Surrogate-model predictions for materials that may not exist (not simulated directly).

1. a-Ge–Y–Bi–Ti–O (19.5 at.% Ge, 8.8 at.% Y, 3.5 at.% Bi, 3.5 at.% Ti and 64.6 at.% O): ML-r²SCAN+rVV10 (remark: a learned potential made the glass) Young's modulus 78 GPa
2. InSb0.625P0.375/In0.5625Al0.375Ga0.0625Sb heterojunction (substrate: InAs(001)): ML-HSE06 + spin-orbit coupling (remark: this method failed a lab check) hole barrier from the first layer into the second -0.14 eV
3. Co2Y7S2 (space group Imm2, #44), (010) surface plane: ML-RPBE adsorption energy of H by RPBE -0.97 eV
4. GaP0.8125As0.1875/AlP0.125As0.875 heterojunction (substrate: GaAs(001)): ML-HSE06 + spin-orbit coupling (remark: this method failed a lab check) electron barrier from the first layer into the second -0.07 eV
5. amorphous Se71Al15Y14 oxide: ML-r2SCAN (remark: a learned potential made the glass) estimated gap with tail states 3.34 eV
6. TiCa2O4 (space group Pbam, #55), Ca-on-Ti antisite: ML-DD-RSH-CAM (remark: further charges may be stable) transition level above valence band (0/-1) 1.43 eV
7. GaB12H12 (space group C2/m): ML-HSEsol estimated band gap 4.52 eV
8. Fm-3m BaO(100) on I4/mcm SrS2(100): ML-r²SCAN+rVV10 (remark: this method failed a lab check) work of separation 0.62 J/m²
9. Cr3Ni on an a-Al2O3 substrate: ML-r2SCAN (remark: a learned potential made the glass; this method failed a lab check) effective work function 4.20 eV
10. ordered Ga0.2In0.8P (space group Imm2, #44): ML-r2SCAN electronic permittivity 9.6
11. VTe2/ML arsenene junction: ML-r²SCAN+rVV10 with HSE06 band edges (remark: this method failed a lab check) electron barrier 1.19 eV
12. GaAs/In0.6875Ga0.3125As0.875P0.125 heterojunction (substrate: GaAs(001)): ML-HSE06 + spin-orbit coupling (remark: this method failed a lab check) hole barrier from the first layer into the second -0.19 eV
13. La2Te2O7 (space group Fd-3m, #227): ML-HSEsol electronic permittivity 5.29
14. Nb31Cu15Mn2P16O64 (space group P1, #1): ML-r2SCAN estimated band gap 0.17 eV
15. amorphous La0.9Ho0.1O1.5 on GaN: ML-r²SCAN with hybrid band edges (remark: a learned potential made the glass; this method failed a lab check; 4f levels left out) electron barrier 1.65 eV
16. Ca3Si4 (space group P63/m, #176), B substitutional on Si: ML-r²SCAN with HSE06 band edges (remark: further charges may be stable) transition level above valence band (0/-1) 0.20 eV
17. YMg2Pt2 (space group I4/mmm): ML-r2SCAN plasma frequency 5.29 eV
18. ScOCl (space group Pmmn), O on Cl's site: ML-r²SCAN+rVV10 with HSE06 band edges (remark: further charges may be stable) transition level above valence band (0/-1) 1.70 eV
19. Ba2Ga3Re9Ge13 (space group Pbcn): ML-r2SCAN bulk modulus 148 GPa
20. crystalline MoRuN2 on an a-HfO2 substrate, with 7 O/nm² at the interface: ML-r2SCAN (remark: a learned potential made the glass; this method failed a lab check) effective work function 5.55 eV
21. Sc2Pd3Ga (space group P-3m1): ML-r2SCAN estimated band gap 0.00 eV
22. P63/mmc Mo2GaC(0001)/P42/mnm MgF2(100) interface: ML-r²SCAN+rVV10 with HSE06 band edges (remark: this method failed a lab check) electron barrier 2.70 eV
23. Im-3m Nb(110)/P4/mbm KAlF4(001) interface: ML-r²SCAN+rVV10 (remark: this method failed a lab check) work of separation 0.15 J/m²
24. a-Si–P–Sr–O (25.5 at.% Si, 5.6 at.% P, 2 at.% Sr and 66.9 at.% O): ML-r²SCAN+rVV10 (remark: a learned potential made the glass) density 2.41 g/cm³
25. Bi5CaSr2 (space group Cmcm, #63): ML-r2SCAN bulk modulus 35.6 GPa
26. a-AsS (atomic ratio As:S = 42:58): ML-r²SCAN+D3 (remark: a learned potential made the glass) estimated gap without tail states 2.08 eV
27. gadolinium orthoniobate (space group C2/c, #15), vacancy-mediated Gd self-diffusion, ion charge: 3, path: the easiest: ML-r²SCAN on a learned potential's paths migration barrier 3.16 eV
28. GaBi on an a-ZrO2 substrate: ML-r2SCAN (remark: a learned potential made the glass) unrelaxed work of separation 0.46 J/m²
29. HfFeRuIn (space group F-43m): ML-r2SCAN formation energy -0.22 eV/atom
30. a-Lu–Y–O (20.8 at.% Lu, 19.2 at.% Y and 60 at.% O): ML-r²SCAN+rVV10 (remark: a learned potential made the glass) Young's modulus 114 GPa
31. magnesium selenide (space group P42/mnm, #136): ML-HSE06 estimated band gap 3.58 eV